Machine-learning estimates for materials that may not exist (not calculations)

We ran ML-r2SCAN meta-GGA on amorphous Ta64Si36 oxynitride with 16% N (remark: a learned potential made the glass) and found that its form. energy is -2.57 eV atom⁻¹.
When orthorhombic VReNi₆(013) surface (Pmm2) is calculated with ML-r2SCAN meta-GGA, the γ_surf is 2.62 J/m2.
We ran ML-r²SCAN+rVV10 with HSE06 band edges on a BP(110) [F4̄3m]/BaO(100) [Fm3̄m] stack and found that its valence band offset ΔE_v (positive if lower in the substrate) is -0.49 eV.
We ran ML-r2SCAN meta-GGA on Au in Cu at 650 K and found that its free energy of grain boundary segregation is -0.33 eV.
When SrBeNi(PO4)2 (P-1) is calculated with ML-HSE06 hybrid DFT, the predicted E_g is 5.50 eV.
When the AlₓGa₁₋ₓAs (x = 0.75)/In₀.₄₃₇₅Al₀.₅Ga₀.₀₆₂₅P heterojunction grown on InP(001) is calculated with ML-HSE06+SOC (remark: this method failed a lab check), the conduction band offset ΔE_c (positive if lower in the first layer) is -0.12 eV.
We ran ML-r²SCAN+rVV10 on a two-layer TaNiPt₅ slab (remark: this method failed a lab check) and found that its energy per unit area required to separate the layers is 0.428 J/m2.
We ran ML-r²SCAN+rVV10 on MgO(100) [Fm3̄m]/Rh(111) [Fm3̄m] (remark: this method failed a lab check) and found that its work per unit area to separate the interface into two free surfaces is 1.16 J/m2.